Estimated by a model fitted to DFT

Q: What does ML-predicted r²SCAN give for Ge_i migration in zinc-blende ZnS (singly positive)?
A: The migration barrier is 0.76 eV.

Q: What does surrogate r²SCAN give for Ta migration by the vacancy mechanism in SiC (F-43m) (3C, on C's site, paired with a vacancy of C, charge 0)?
A: The migration barrier is 5.32 eV.

Task: estimate the surrogate r²SCAN result for tellurium-vacancy-assisted migration of tellurium-site oxygen in zinc-blende ZnTe (net charge +4).
Answer: migration barrier 1.25 eV

Q: What does estimated r²SCAN give for B migration by the interstitial mechanism in HfO2 (P21/c) (monoclinic, charge -1)?
A: The migration barrier is 1.73 eV.

Task: estimate the ML-r²SCAN result for F migration by the vacancy mechanism in Si (Fd-3m) (diamond-cubic, on Si's site, paired with a vacancy of Si, charge +1).
Answer: migration barrier 2.23 eV

Task: estimate the ML-estimated r²SCAN result for W_i migration in rutile SnO2 (singly positive).
Answer: migration barrier 1.35 eV